- non-crystalline B-Hf-Ge-O (cation ratio B:Hf:Ge = 48:44:8): ML-r2SCAN+rVV10 (remark: a learned potential made the glass) formation energy -3.01 eV/atom
- trigonal Ca₆PbS₃N₃Cl₇ (space group P3̄m1): ML-DFT (r2SCAN) static dielectric constant 8.6